However they are worded, all statements below give machine-learned estimates of the named method's results, not calculations or measurements. Some random noise has been added.

In this work, the binding energy (positive if they attract) (between neutral defects) for As$_{O}$–N$_{i}$ in cubic O$_3$Sc$_2$ (No. 206) at the ML-hybrid DFT (HSE06) level is 2.25 eV.
The pair binding energy (energy of the isolated neutral defects minus that of the neutral pair) for a defect pair in WSe2 monolayer with one Ba atom in place of a host W atom next to P substituting for Se, according to ML-hybrid DFT (HSE06), is 0.94 eV.
Within ML-hybrid DFT (HSE06), the E_bind for neutral defects (energy released on pairing) for a complex of interstitial ruthenium and an antimony dopant on a sulfur site in 2H-WS2 (#194) comes to about 1.1 eV.
The ML-hybrid DFT (HSE06) number for the binding energy (positive if they attract) (between neutral defects) of the (Ni_Cd–Zn_i) defect complex in zinc-blende CdTe (F-43m, #216) is 1.87 eV.
Q: What is the ML-hybrid DFT (HSE06) association energy (energy released on pairing) for neutral pair from neutral constituents for a complex of a Mn substitutional on In and Cu in an interstitial position in indium monophosphide? A: about 0.6 eV.
In the case of substitutional zinc on the indium site adjacent to substitutional nitrogen on the oxygen site in bixbyite diindium trioxide (Ia-3), the binding energy (positive if they attract) (between neutral defects) from ML-hybrid DFT (HSE06) is 0.5 eV.
ML-hybrid DFT (HSE06) | W on Y's site next to interstitial Hf in cubic Y2O3 (Ia-3) | Eb (neutral defects, positive if bound) | about 1.8 eV
ML-hybrid DFT (HSE06) puts the binding energy (positive if they attract) (between neutral defects) for Ge on Si's site next to interstitial Ti in 3C-SiC (F-43m) at 0.9 eV.
As for the complex formed by a P substitutional on O and Ti at an interstitial site (P_O–Tiᵢ) in quartz-type GeO₂, the binding energy (positive if they attract) (between neutral defects) with ML-hybrid DFT (HSE06) comes out at 2.3 eV.
Based on ML-hybrid DFT (HSE06), the pairing energy (neutral defects, positive = bound) for S on Te's site next to Se on Te's site in zinc-blende CdTe (F-43m) is estimated at -0.2 eV.
This section concerns the (Hf_i–Ta_Cd) defect complex in cubic CdTe, whose Eb for neutral pair from neutral constituents (energy cost of separating the pair) in ML-hybrid DFT (HSE06) is 1.49 eV.
Based on ML-hybrid DFT (HSE06), the binding energy (positive if they attract) (between neutral defects) for the C-S pair (C_i–S_i) in θ-Al2O3 is estimated at about 2.23 eV.
The pair binding energy (> 0 is attractive) for neutral pair from neutral constituents for a niobium–antimony defect pair (Nb_i–Sb_N) in wurtzite AlN, according to ML-hybrid DFT (HSE06), is 1.6 eV.
